Q: What does ML-r2SCAN+rVV10 give for AsBaRh (P-6m2)?
A: The modulus of rigidity (G) is 27 GPa.